Estimates, from a fitted model

# ML-estimated bulk modulus [GPa]; ML-estimated Young's modulus [GPa]; ML-estimated thermal conductivity [W m⁻¹ K⁻¹]; ML-estimated formation enthalpy [eV/atom]; ML-estimated Debye temperature [kelvins]
Na2MnO2, 66 88 3.63 -1.8 455
Ag2S5, 28 30.2 0.75 -0.04 198
cesium zinc trifluoride, 43 58 2.01 -2.9 272
CsGaF4 (Pnma), 31 43.8 1.47 -3.1 252
FeIO, 35 49.2 4.35 -1.1 211
Eu6Co2GeO13, 140 145 3.17 -2.9 367
Ga7As6O24, 40 60 5.01 -1.8 333
Na5Co2O5, 52 59 2.57 -1.5 358
MnRuSn, 110 145 6.7 -0.15 306
antimony pentafluoride, 14 34.3 2.57 -2.3 234
SnCO2, 23 37.5 3.27 -1.2 251
Ho4CoB14 (P4/mnc, no. 128), 180 340 17.3 -0.62 671
Cu1.2Rb1.8N0.98O0.05, 27 27.9 1.37 -0.17 179
Ti0.48V0.52, 120 79 18.9 -0.02 270
Fe2Si2PbO8, 90 115 2.96 -2.3 424
Na2CuSe2O6, 34 47.1 2.00 -1.3 304
Cd2Ge, 59 66 12.1 0.01 231
Ir0.07Ru0.93, 320 484 79 0.02 525
GdLiS0.2O1.8, 100 137 2.16 -3.1 411
TmCuPt, 120 117 35.4 -0.8 230
AsAg3 (P63cm, no. 185), 90 64 19.8 0.02 196
Mn5NiN, 130 203 7.0 -0.21 435
yttrium oxybromide, 43 66 3.88 -3.3 261
Ga66Gd, 63 81 29.3 -0.08 287